Estimates, from a fitted model

Each compound, then its ML-estimated average atomic volume [Å³ per atom]
Ge2 K3 O13 Sb3: 14.25
As3 La1 Sn1: 24.9
Al1 Si1 Te3: 29.3
holmium zinc silicide (HoZnSi2): 17.88
CsNaZnF6: 16.04
intermetallic AlW5: 15.58
magnesium zirconium oxide (MgZrO3): 11.21
potassium molybdenum selenide (K2Mo9Se11): 22.6
Ge1 H3 O6 Sb1: 10.15
O8 Rb2 Ru1 Sb2: 15.79
Au2 Te2 Y5: 26.4
potassium cadmium antimonide (KCdSb): 31.9
zinc cobalt niobium oxide (Zn2CoNbO6): 10.60
barium iridium oxide (BaIr4O9): 12.29
VH9C8O2: 10.08
lanthanum tin silver sulfide (La3SnAgS7) (P63): 23.7
Fe1.962V0.0217P0.0011O3: 10.15
C6H4O4Cl3I: 15.28
Ba1 Ge3 O9 Sr2: 15.08
PrAgSi3 (Cmcm): 18.96
lanthanum gadolinium yttrium oxide (LaGdY2O6): 14.87
Al1 Cl6 Hg6 P4: 24.3
iron strontium silver oxide (FeSrAgO3): 14.17
magnesium nickel oxide (MgNiO2): 9.21
rubidium silver antimonide (Rb2AgSb2): 37.7
lithium cerium oxide (LiCeO2): 13.12
PrNi2Ge: 17.48
F1 Gd2 Se4 Y1 (P4/mmm): 22.6
erbium vanadium telluride (ErVTe4): 28.2
aluminum germanide (AlGe): 20.3
Al2 Ba1 C2 N5 O2 Yb1 (P63mc): 14.08
ZnS0.5O0.5: 15.62